Estimates for ideal, clean interfaces

[estimated r2SCAN+rVV10] hexagonal Zr2InN(0001)/tetragonal Pt3Ge(101) interface: separation work = 5.1 J m-2
[estimated r2SCAN+rVV10] CoAl(110) on a SrHfO3(001) (orthorhombic perovskite type) substrate (remark: this method failed a lab check: a work of adhesion's change between two substrates): ideal work of separation (W_sep) = 1.4 J m-2
[estimated r2SCAN+rVV10] hexagonal Ru2B3(10-12)/tetragonal YSi2(001) interface: separation work = 3.8 J m-2
[estimated r2SCAN+rVV10] cubic TbHg(100)/hexagonal NbB2(11-20) interface: separation work = 3.5 J m-2
[estimated r2SCAN+rVV10] hexagonal Hf(0001)/trigonal Ag2F(10-10) interface: separation work = 4.2 J m-2
[estimated r2SCAN+rVV10] Pm-3m LaPb3(111) on P-3m1 TiTe2(0001): separation work = 0.6 J m-2
[estimated r2SCAN+rVV10] rhombohedral MoB2(10-11)/orthorhombic Mg2SiO4(100) interface (remark: this method failed a lab check: work of separation): separation work = 1.5 J m-2
[estimated r2SCAN+rVV10] P6/mmm NdGa2(10-11) on P63/mmc Zr2InN(0001): separation work = 3 J m-2
[estimated r2SCAN+rVV10] cubic LaNi2(110)/cubic Ag(110) interface: separation work = 2.2 J m-2
[estimated r2SCAN+rVV10] cubic LaPd3(111)/tetragonal Ba2HfS4(001) interface (remark: this method failed a lab check: work of separation): separation work = 1.1 J m-2
[estimated r2SCAN+rVV10] cubic LuPd(100)/cubic V3Si(100) interface: separation work = 3.6 J m-2
[estimated r2SCAN+rVV10] cubic K2PdCl6(111)/orthorhombic Ca2SnO4(010) interface: separation work = 0.9 J m-2
[estimated r2SCAN+rVV10] cubic FeNi3(110)/tetragonal Ti4O5(101) interface: separation work = 4.1 J m-2
[estimated r2SCAN+rVV10] hexagonal Mg(0001)/rhombohedral Bi4Se3(0001) interface: separation work = 0.6 J m-2
[estimated r2SCAN+rVV10] trigonal Ag2F(10-10)/tetragonal ZnGa2Te4(001) interface (remark: this method failed a lab check: work of separation): separation work = 1.3 J m-2
[estimated r2SCAN+rVV10] C2/m Ni3Sn4(20-1) on P6/mmm Li3N(10-10) (remark: this method failed a lab check: work of separation): separation work = 1.2 J m-2